orthorhombic KGdHfO₄ (potassium gadolinium hafnium oxide) [Pnma, #62]; ML-r2SCAN+U; effective mass of electrons 0.93 m_0
hexagonal Ba₄Te₃F₂ [P6̄2m, #189]; ML-r2SCAN+rVV10; effective mass of electrons 0.48 m_0
Y(NH3)Cl3 [P-1]; ML-r2SCAN+rVV10; effective mass of electrons 3.1 m_0
C14H12F2N6O2S [P-1]; ML-r2SCAN+rVV10; effective mass of electrons 8.5 m_0
monoclinic C₁₄H₁₆N₆O₄ [P2₁, #4]; ML-r2SCAN+rVV10; effective mass of electrons 7.1 m_0
KLu(CO3)2 [Pmc21]; ML-r²SCAN; effective mass of electrons 1.03 m_0
MgTiF6 [Fm-3m]; ML-r²SCAN; effective mass of electrons 19.1 m_0
rhombohedral Mg₆V₄InS₁₁ (magnesium vanadium indium sulfide) [R3m, #160]; ML-r2SCAN+rVV10; effective mass of electrons 2.8 m_0
rhombohedral BaCa₈Sb₆ (barium calcium antimonide) [R3̄, #148]; ML-r2SCAN+rVV10; effective mass of electrons 1.01 m_0
triclinic Ca₁₅Ge₉O₃₂ [P1, #1]; ML-r²SCAN; effective mass of electrons 1.18 m_0
BaNa7B21S37 [Cc]; ML-r2SCAN+rVV10; effective mass of electrons 4.4 m_0
orthorhombic AlIn₆GaSb₈ (aluminum indium gallium antimonide) [Pmmn, #59]; ML-r2SCAN+rVV10; effective mass of electrons 0.059 m_0
tetragonal SrUO₄ (strontium uranate) [I4₁/a, #88]; ML-HSE06 with spin-orbit coupling where it matters, over all directions; effective mass of electrons 11.9 m_0
monoclinic Li₂Ni₉Si₃O₁₆ [Cm, #8]; ML-r²SCAN; effective mass of electrons 6.3 m_0
Hf2GeH18S6N6 [R3m]; ML-r2SCAN+rVV10; effective mass of electrons 1.56 m_0
monoclinic Y₃TeSe₅ [Cm, #8]; ML-r²SCAN; effective mass of electrons 0.53 m_0